Machine-learning estimates, not calculations

ML-HSE06 run on SiC (F-43m), S on Si moving with a neighbouring V_Si in the -2 charge state, 3C finished: migration barrier = 4.61 eV
ML-estimated r2SCAN run on Sc2O3 (Ia-3), Pt_int^+2, bixbyite finished: energy barrier for diffusion (excluding formation) = 1.88 eV
ML-predicted HSE06 run on ZnTe (F-43m), F_Te–V_Te complex with charge +1, zinc-blende finished: energy barrier for diffusion (excluding formation) = 2.01 eV
estimated r2SCAN run on Al2O3, +1 state of Lu atom at an interstitial site, θ-phase finished: kinetic barrier to long-range diffusion = 1.42 eV
ML-estimated HSE06 run on Y2O3 (Ia-3), N migration by the interstitial mechanism, bixbyite, charge -1 finished: kinetic barrier to long-range diffusion = 1.75 eV